Crystal; Symmetry; Functional; Remark; Result
Sr4SbPO; I4mm, no. 107; ML-HSE06; -; high-frequency dielectric constant ε_∞ 6.56
LiAl3Cu2S6; P1, no. 1; ML-r2SCAN+rVV10; -; effective mass of electrons 0.32 m₀
BaPtF6; Fm-3m, no. 225; ML-HSE06; -; estimated E_gap 4.93 eV
Al0.375Ga0.625Sb/Al0.875Ga0.125As0.3125Sb0.6875 interface grown on InAs(110); -; ML-HSE06 + spin-orbit coupling; this method failed a lab check; E_c(Al0.875Ga0.125As0.3125Sb0.6875) - E_c(Al0.375Ga0.625Sb) 0.05 eV